Surrogate-model predictions

We ran surrogate r²SCAN+rVV10 on V(110) deposited on CaMg2Bi2(10-11) (remark: this method failed a lab check: work of separation) and found that its work of separation W_sep is 1.65 J m-2.